Machine-learning estimates, not calculations

formula, method, remark, separation work [J/m²]
tetragonal TiAlN2(110) [rock salt (100)]/cubic InSb(100) stack, ML-predicted r2SCAN+rVV10, this method failed a lab check: work of separation, 0.81
orthorhombic ZrSi(001)/hexagonal Hf(10-10) stack, ML-predicted r2SCAN+rVV10, -, 3.71
hexagonal PdTe(10-10)/orthorhombic YGe3(021) stack, ML-predicted r2SCAN+rVV10, -, 1.19
P-3m1 ZrTe2(0001) on Pm-3m PrMg(110), ML-predicted r2SCAN+rVV10, -, 1.38
orthorhombic V3B4(001)/β′-TaRu(101) stack, ML-predicted r2SCAN+rVV10, -, 5.19
cubic Ge(100)/cubic BaSe(100) stack, ML-predicted r2SCAN+rVV10, -, 0.59
cubic Nb3Al2C(110)/CrB-type NiB(110) stack, ML-predicted r2SCAN+rVV10, -, 4.41
L12 NbIr3(100)/hexagonal ZrB2(11-20) stack, ML-predicted r2SCAN+rVV10, -, 5.33
Fm-3m Rh(110) on F-43m GaP(111)B, ML-predicted r2SCAN+rVV10, this method failed a lab check: work of separation, 3.81
Fd-3m Ge(110) on I4/mcm BaTe2(112), ML-predicted r2SCAN+rVV10, -, 0.88
cubic GaAs(111)A/cubic Na2Se(111) stack, ML-predicted r2SCAN+rVV10, -, 0.51
P-421c Pd4S(110) on P6/mmm ZrB2(11-20), ML-predicted r2SCAN+rVV10, -, 4.46